Machine-learning estimates, not calculations

Q: What does ML-predicted HSE06 give for Ta on Zr's site next to W on Zr's site in monoclinic ZrO2 (P21/c)?
A: The binding energy (Ta_Zr^{0} + W_Zr^{-1} ⇌ (Ta_Zr-W_Zr)^{-1}, positive if bound) is 0.15 eV.

Task: estimate the ML-HSE06 result for interstitial O next to interstitial vanadium (V, which isn't a vacancy) in hexagonal La2O3 (P-3m1).
Answer: binding energy (EF at midgap, positive if bound) 1.53 eV

Q: What does surrogate HSE06 give for S on O's site next to S on O's site in rutile SnO2 (P42/mnm)?
A: The binding energy (S_O^{0} + S_O^{0} ⇌ (S_O-S_O)^{0}, positive if bound) is 0.29 eV.

Q: What does ML-HSE06 give for a Mn_Ga-Co_i pair in wurtzite GaN?
A: The binding energy (neutral pair from neutral constituents, positive if bound) is 2.57 eV.